formula  space group  system  theory  remark  result
Au2Ga3  P-3m1  -  ML-r2SCAN+rVV10  -  shear modulus μ 16.1 GPa
Zr₃Mg on an a-ZrO₂ substrate  -  -  ML-DFT (r2SCAN)  a learned potential made the glass; this method failed a lab check  metal gate effective work function 3.62 eV
stack of two NbRhI₄ monolayers  -  -  ML-r2SCAN+rVV10  this method failed a lab check  interlayer separation energy 0.250 J/m2
a-(Y₂O₃)₀.₆₁₄(Al₂O₃)₀.₁₄(SiO₂)₀.₂₄₆  -  -  ML-DFT (r2SCAN)  a learned potential made the glass  formation energy per atom -3.47 eV per atom
WB₂/InGaAs₂ (110) interface  -  -  ML-DFT (r2SCAN)  -  specific interface energy γi 1.80 J/m2
Ti₃Pt/AlGaN₂ (10-10) interface  -  -  ML-r2SCAN with HSE06 band edges  this method failed a lab check  Schottky barrier height for electrons 1.47 eV
NaCu₆Te₃Pb₄S₁₁  F-43m  -  ML-r2SCAN+rVV10  -  bulk modulus B 54 GPa
nickel in rhodium at 600 K  -  -  ML-DFT (r2SCAN)  -  grain-boundary segregation free energy ΔG_seg -0.20 eV
NbPO  Immm  v_{O} migration, path: the easiest  ML-r2SCAN on a learned potential's paths  -  migration barrier Em 1.36 eV
RbBiMnI₆  P312  -  ML-r2SCAN+U  -  predicted energy gap 3.02 eV
crystalline Ni₃ZrN₄ on an a-HfO₂ substrate  -  -  ML-DFT (r2SCAN)  a learned potential made the glass  work of adhesion Wad for rigid separation 2.00 J/m2
InGaSb₂ (100) [zincblende (110)] on a cubic CsPbBr₃ (110) substrate  -  -  ML-r2SCAN+rVV10 with HSE06 band edges  -  valence band offset ΔEv (positive if lower in CsPbBr₃) 0.92 eV
In₀.₁₈₇₅Al₀.₃₁₂₅Ga₀.₅As/In₀.₄₃₇₅Al₀.₃₇₅Ga₀.₁₈₇₅As₀.₇₅Sb₀.₂₅ heterojunction (substrate: GaSb(001))  -  -  ML-HSE06 with spin–orbit coupling  this method failed a lab check  conduction band offset ΔEc (positive if lower in In₀.₁₈₇₅Al₀.₃₁₂₅Ga₀.₅As) 0.10 eV
a-Ge₃Sb₆₇Te₃₀ (at.%)  -  -  ML-r2SCAN+rVV10  a learned potential made the glass  density (d) 6.06 g/cm^3
Al₀.₁₈₇₅Ga₀.₈₁₂₅N/In₀.₁₈₇₅Al₀.₅Ga₀.₃₁₂₅N heterojunction (substrate: In₀.₃₁₂₅Al₀.₆₈₇₅N(10−10))  -  -  ML-HSE06 with spin–orbit coupling  this method failed a lab check  valence band offset ΔEv (positive if lower in In₀.₁₈₇₅Al₀.₅Ga₀.₃₁₂₅N) 0.10 eV
BaFe2N2  Ibam  -  ML-DFT (r2SCAN)  -  static relative permittivity 22.6
Ba₆NbNi₂SbRu₂O₁₈  P-1  -  ML-r2SCAN+U  -  predicted energy gap 1.47 eV
Sr₂Nb₅O₉ (001)/Cu₃TaSe₄ (110) interface  -  -  ML-r2SCAN+rVV10 with HSE06 band edges  this method failed a lab check  Schottky barrier height for electrons 0.55 eV
a-Ge₂₆As₁₉Se₂₂S₃₃ (at.%)  -  -  ML-r2SCAN+rVV10  a learned potential made the glass  formation energy per atom -0.16 eV per atom
Sc2Ni3Cu  P-3m1  -  ML-DFT (r2SCAN)  -  predicted energy gap 0.00 eV
La₃CuGeS₇  P6₃  aluminum replacing germanium (Al_{Ge})  ML-r2SCAN+rVV10 with HSE06 band edges  further charges may be stable  acceptor level (0/−1) above Ev 0.30 eV
HfO2  Pca21  La on Hf's site  ML-PBE0  further charges may be stable  acceptor level (0/−1) above Ev 1.06 eV
Bi₂TeS₅(111)  Cmcm  -  ML-r2SCAN+rVV10  -  E_surf 0.23 J/m2
Zn5TeSe4  I-4  (110) surface, from the bulk band edges  ML-DFT (r2SCAN)  -  ionization potential (IP) 5.79 eV